# Estimates from a network trained on simulations for known or invented materials

amorphous Zr57Ga23Na15Ti5 oxide by ML-r2SCAN+rVV10 (remark: a learned potential made the glass) -> E-modulus 114 GPa
amorphous Si69F31 at 1.797 g/cm³ by ML-r2SCAN+rVV10 (remark: a learned potential made the glass) -> E-modulus 58 GPa